Input parameters for Ti₂BO: ML-estimated Debye temperature Θ_D = 781 K
V₆YGe₆ is characterized by an ML-estimated Debye temperature of 470 K.
-- ML-estimated characteristic Debye temperature of AuAl₄Ir₆La₂Ho₂ is 160 kelvin
At room temperature, BaAl₁.₈₂Nb₀.₁₈ has an ML-estimated Debye temperature θ_D of 265 K.